None of the values below was calculated or measured; each is a machine-learned estimate of what the named method would yield. Some random noise has been added.

Density functional theory with estimated r2SCAN puts the interfacial dopant segregation energy for a single Al interstitial placed at the SrGe-on-Si(110) interface (remark: an idealized interface) at -3.3 eV.
The estimated HSE06 prediction for the interstitial detachment energy (cost of moving the added interstitial far from the cluster, all species neutral) of an interstitial F atom bound to a complex of one vacancy and four Si on adjoining lattice sites in germanium is 2.03 eV.
Note that the estimated HSE06 interstitial binding energy (relative to the existing neutral cluster and a distant neutral interstitial, positive if bound) for the defect in silicon made by adding one Cu atom in an interstitial position to the S2V cluster is 2.5 eV.
Evaluating the segregation energy (dopant energy at the best interface site minus that inside the semiconductor) for Al at an interstitial site located at the Si(111)/WNi4 boundary (remark: an idealized interface) with estimated r2SCAN gives -3.6 eV.
Within the estimated r2SCAN approximation, the relaxed adhesion energy (work per area to split the interface, minimized over which surface keeps the impurity) for A-type sesquioxide-type La2O3(0001) coated with Pd(111), with 13.1 atoms/nm² of Cr at the boundary (remark: not checked against measurements) takes the value 0.93 J/m2.
If estimated r2SCAN is used for the Ga_Ge substitutional defect at the plane of contact between CoSi2 and Ge(001) (remark: an idealized interface), the resulting dopant segregation energy (positive if the dopant prefers the semiconductor interior to every interface site) is about -0.7 eV.
Our estimated HSE06 estimate of the pair binding strength (energy by which the neutral pair lies below its separate neutral constituents) for the F-on-Ge substitution directly beside the Cu-on-Si substitution in SiGe, ordered as zinc blende (the real alloy is random) is 2.04 eV.
Modelling a vacancy decorated with two Se and one Mg on adjacent substitutional sites in germanium with estimated HSE06, one finds that the total binding energy (neutral cluster relative to all its separate neutral parts, positive if bound) is 5.8 eV.
[estimated HSE06] The total vacancy-dopant binding energy for a single SAs2V defect in Si (Fd-3m) (remark: all defects neutral) is 6.3 eV.
We report the estimated HSE06 association energy (energy released on pairing, with all species neutral) for Hf at an interstitial site and C occupying one Y site side by side in bixbyite Y2O3 as 6.4 eV.
The short answer is that the estimated r2SCAN+rVV10 work of adhesion (energy per area to part the interface into relaxed surfaces, leaving the impurity where the energy is lower) for Pt(111) on HfO2(001) (baddeleyite structure) with 7.6 N atoms per square nanometre between them (remark: this method failed a lab check: a work of adhesion's change between two substrates) is 0.4 J/m2.
System: a single Mg atom replacing Ge sitting between the ScIr2 film and the Ge(111) surface (remark: an idealized interface); functional: estimated r2SCAN; segregation energy (negative when the best interface site is more stable than a site inside the semiconductor): -1.46 eV.
The estimated r2SCAN dopant segregation energy for a single Mg atom replacing Si at the buried interface of LaRh2-covered SiGe(001) (remark: an idealized interface) is -2.3 eV.
The estimated r2SCAN+rVV10 result for the interfacial work of separation (both surfaces relaxed, impurity retained by the one that binds it more strongly) of the interface between Cu(111) and NiGe(011) (MnP structure) containing Cl at a dose of 4.2e14 cm^-2 (remark: this method has passed no lab check, and failed one on pairs that react) is 1.2 J/m2.
Our estimated HSE06 estimate of the overall cluster binding energy (all species neutral, positive when more stable than the fully separated parts) for the vacancy-dopant cluster In2Bi2V in Si is about 7.02 eV.
We consider a complex of Ba at a site normally held by Si and Y on a host lattice site at nearest-neighbour separation in silicon, for which the estimated HSE06 pair stabilization energy (energy saved by combining two neutral defects into a neutral complex) is 2.4 eV.
The estimated r2SCAN data give the segregation energy (final minus initial energy as the dopant leaves the semiconductor interior for the best interface site) for the Sb/Ge(110) heterointerface hosting vanadium at an interstitial site (remark: an idealized interface) as about -0.6 eV.
The estimated HSE06 result for the neutral-pair binding energy (positive when the pair is more stable than its separate neutral parts) of Ru occupying one Si site in the first coordination shell of a single Zn interstitial in SiGe (F-43m) is 2.4 eV.
